Estimates, from a fitted model

# ML-estimated static relative permittivity; ML-estimated bulk modulus B [GPa]
Sr5Ta3PO15 | 22.1 115
LiH2ClO5 | 5.7 25.5
KCO | 5.7 31.2
MnNb2O9Sr3 | 40.5 144
FeSO5 | 9.7 47.1
CaNb2SiO8 | 24.6 116
Ca2ZrWO6 | 20.6 164
Y3Mg2Ta3O14 | 19.6 153
Ca5Ta4O15 | 36.4 141
MnZnSiH2O5 | 7.5 80
GdTa7O19 | 40.3 193
Sr5Pt2O9 | 12.9 119
Na2Ca0.95Sn0.05V4O12 | 8.1 48.7
CaZrSiO5 | 19.0 118
SrGd2Ti3O10 | 78 168
SrHf0.8Ti0.2O3 | 39.7 157
LaSbPb2S6 | 49.2 41.3
Ho6I13 | 8.0 20.6
CaB2IrO6 | 8.3 133
RbSn2BiO6 [No. 161] | 26.1 145
FBr | 4.59 9.6
CaTiSe3 | 41.0 55
SrHf0.6Ti0.4O3 | 55 157
NdFe2O4 | 21.2 133
Na6SiSO8 | 6.9 53
Sb0.06Al1.94O3 | 11.1 209
YZrTaO6 [No. 60] | 22.8 155
Rb6Si10S23 | 7.4 18.4
Ba5V3NbO15 [No. 164] | 14.1 64
HoTaGeO6 | 19.0 180
sodium trifluorostannate (NaSnF3) | 9.3 21.0
Lu2CrCoS6 [No. 62] | 16.8 81